Estimates, from a fitted model

Columns: ML-estimated refractive index; ML-estimated band gap energy [eV]; ML-estimated volume per atom [Å³ per atom]; ML-estimated highest phonon frequency [cm⁻¹]
LiSn₄H₆P₃C₂O₁₂: 1.88 3.94 12.94 2500
RbSr₃Nb₃Ge₂O₁₅: 1.98 3.85 14.25 950
rhombohedral GaSi₀.₉Ge₀.₁Te (space group R3̄m, #166): 3.42 1.34 26.2 440
Ba4Ni(ReS6)2: 2.76 0.69 23.6 460
orthorhombic AgB₃O₅ (space group Pna2₁, #33): 1.69 4.13 10.31 1700
Rb₀.₆₆K₀.₃₄NaSO₄: 1.50 7.24 14.61 1200
K2NaVCl6: 1.66 2.56 25.3 330
SrMg(CO₃)₂: 1.63 6.78 11.31 1500